Surrogate-model predictions

rutile SnO2 (space group P4_2/mnm), interstitial N (N_i) diffusion, charge state -3
functional: ML-DFT-r2SCAN
migration barrier: 1.44 eV